Within ML-r2SCAN+rVV10, Ba4Sb2N2O9F10 (space group P42/n) is found to have a cohesive energy of 4.8 eV/atom.
Ti2In3N5 (space group Cmc21) was studied in ML-r2SCAN meta-GGA, where its Debye temperature of the mean phonon frequency equals 663 K.
SnAl4O7 (space group Pmn21) was studied in ML-r2SCAN+SOC, where its valence spin splitting equals 0.2 meV.
Within ML-r2SCAN meta-GGA, the (010) surface plane of Nb2Mn2S7 (space group C2/m) (from the bulk band edges) is found to have an electron affinity of 5.1 eV.
Within ML-DFT (PBEsol), GeRh2Pt (space group P4/nmm) is found to have a Young's modulus of 231 GPa.
Cr7Se8 (space group P-1) was studied in ML-r2SCAN meta-GGA, where its spin polarisation at Fermi level equals 100 %.
Within ML-HSE06 hybrid DFT, Ti3MgBa2O9 (space group Cmm2) is found to have a predicted least direct gap of 3.9 eV.
Within ML-HSE06 hybrid DFT, Ti2MnO6 (space group Fddd) is found to have a predicted least direct gap of 2.8 eV.